At the ML-r²SCAN+rVV10 level, Zn(0001) on an Al$_2$SiO$_5$(101) substrate (remark: this method failed a lab check) shows a contact angle θ of 101 degrees.
According to ML-r²SCAN+rVV10, Cu(111) on a K-terminated KMgF$_3$(001) substrate (remark: this method failed a lab check) has a contact angle θ of 147 degrees.
At the ML-r²SCAN+rVV10 level, CuPd(110) on a LaAlO$_3$(11−20) substrate (remark: this method failed a lab check) shows a contact angle θ of 108 degrees.
According to ML-r²SCAN+rVV10, Pb(001) on a CaWO$_4$(112) substrate (remark: this method failed a lab check) has a contact angle θ of 106 degrees.
At the ML-r²SCAN+rVV10 level, Mo(110) on a SrHfO$_3$(001) substrate (remark: this method failed a lab check) shows a contact angle θ of 116 degrees.
According to ML-r²SCAN+rVV10, Pb(001) on LiYF4(112) (scheelite structure) (remark: this method failed a lab check) has a contact angle θ of 118 degrees.
According to ML-r²SCAN+rVV10, CuPd(110) on a NiGe(210) substrate (remark: this method failed a lab check) has a contact angle θ of 62 degrees.
According to ML-r²SCAN+rVV10, CuAu(101) on a rock salt-structured TaN(110) substrate (remark: this method failed a lab check) has a contact angle θ of 1 degrees.